Surrogate-model predictions

Ta2Ni(101)/FeCo(110) stack / estimated r2SCAN+rVV10 / work of interfacial separation: 5.02 J m⁻²
rhodium silicide (110)/platinum dioxide (010) stack / estimated r2SCAN+rVV10 (remark: this method failed a lab check: work of separation) / work of interfacial separation: 3.45 J m⁻²
hafnium triselenide (101)/Rb2PtC2(10-10) stack / estimated r2SCAN+rVV10 / work of interfacial separation: 0.37 J m⁻²
NdGa2(10-11)/neodymium scandate (001) stack / estimated r2SCAN+rVV10 (remark: this method failed a lab check: work of separation) / work of interfacial separation: 1.47 J m⁻²